A fitted model's guesses for materials that may not exist (not simulated directly)

CuAgBe4 [F-43m]
functional: ML-DFT-r2SCAN
imaginary part of the interband dielectric function at 1.5 eV: 18.2

ErRu2In [P3]
functional: ML-DFT-r2SCAN
imaginary part of the interband dielectric function at 1.5 eV: 31.0

Sr2Pd3AlSi4 [P-4m2]
functional: ML-DFT-r2SCAN
imaginary part of the interband dielectric function at 1.5 eV: 15.2

Sc4Ru2PdAl [R-3m]
functional: ML-DFT-r2SCAN
imaginary part of the interband dielectric function at 1.5 eV: 16.8

Y3AsTe2 [C2/m]
functional: ML-r2SCAN+rVV10
imaginary part of the interband dielectric function at 1.5 eV: 4.41

HfSc3In3Ru9Au6 [Cmc2_1]
functional: ML-DFT-r2SCAN
imaginary part of the interband dielectric function at 1.5 eV: 33.2

LaPdSn3 [I4mm]
functional: ML-DFT-r2SCAN
imaginary part of the interband dielectric function at 1.5 eV: 32.6

ScRu2Al [Fm-3m]
functional: ML-DFT-r2SCAN
imaginary part of the interband dielectric function at 1.5 eV: 9.1

SrPt2Ge2 [C2/c]
functional: ML-DFT-r2SCAN
imaginary part of the interband dielectric function at 1.5 eV: 20.4

HfMgN [P4/nmm]
functional: ML-DFT-r2SCAN
imaginary part of the interband dielectric function at 1.5 eV: 13.0

Cu3Se4 [C2/m]
functional: ML-r2SCAN+rVV10
imaginary part of the interband dielectric function at 1.5 eV: 15.9

TiV2Bi3 [P4/mmm]
functional: ML-DFT-r2SCAN
imaginary part of the interband dielectric function at 1.5 eV: 25.0

LaCa2Rh2 [C2/c]
functional: ML-DFT-r2SCAN
imaginary part of the interband dielectric function at 1.5 eV: 19.9

Hf4O5 [I4/m]
functional: ML-DFT-r2SCAN
imaginary part of the interband dielectric function at 1.5 eV: 13.6

TiRh5P [P4/mmm]
functional: ML-DFT-r2SCAN
imaginary part of the interband dielectric function at 1.5 eV: 26.3

VMgFe2 [P4/mmm]
functional: ML-DFT-r2SCAN
imaginary part of the interband dielectric function at 1.5 eV: 28.9

Y5Rh4Ga [P4/mmm]
functional: ML-DFT-r2SCAN
imaginary part of the interband dielectric function at 1.5 eV: 16.9

Ca3AlGe2 [Pnma]
functional: ML-DFT-r2SCAN
imaginary part of the interband dielectric function at 1.5 eV: 13.8

Mg8Au2Al [Imm2]
functional: ML-DFT-r2SCAN
imaginary part of the interband dielectric function at 1.5 eV: 35.6

La6Al2Zn2CuSn [C2/m]
functional: ML-DFT-r2SCAN
imaginary part of the interband dielectric function at 1.5 eV: 27.7

SrYRh2Pd4 [Amm2]
functional: ML-DFT-r2SCAN
imaginary part of the interband dielectric function at 1.5 eV: 27.0

Sr2Pt4GaGe3 [P-4m2]
functional: ML-DFT-r2SCAN
imaginary part of the interband dielectric function at 1.5 eV: 19.8

LaWSi2 [Amm2]
functional: ML-DFT-r2SCAN
imaginary part of the interband dielectric function at 1.5 eV: 21.2

Sc3Ge2 [Cmme]
functional: ML-DFT-r2SCAN
imaginary part of the interband dielectric function at 1.5 eV: 19.2

ordered Mg1.5Zn4.5Fe [Immm]
functional: ML-DFT-r2SCAN
imaginary part of the interband dielectric function at 1.5 eV: 35.4

Sr2MgPd3Ga4 [P-4m2]
functional: ML-DFT-r2SCAN
imaginary part of the interband dielectric function at 1.5 eV: 17.7

Hf2NiB2 [I4/mmm]
functional: ML-DFT-r2SCAN
imaginary part of the interband dielectric function at 1.5 eV: 19.3

La4Al [I4/mmm]
functional: ML-DFT-r2SCAN
imaginary part of the interband dielectric function at 1.5 eV: 33.2

In4Sb2PSe [P2/m]
functional: ML-DFT-r2SCAN
imaginary part of the interband dielectric function at 1.5 eV: 17.5

Lu12Mg4Mo3C2N6 [I4/mmm]
functional: ML-DFT-r2SCAN
imaginary part of the interband dielectric function at 1.5 eV: 17.0

Al7Cu2Pd [P2_13]
functional: ML-DFT-r2SCAN
imaginary part of the interband dielectric function at 1.5 eV: 37.4

BaY2AgAu2Zn3 [Amm2]
functional: ML-DFT-r2SCAN
imaginary part of the interband dielectric function at 1.5 eV: 19.1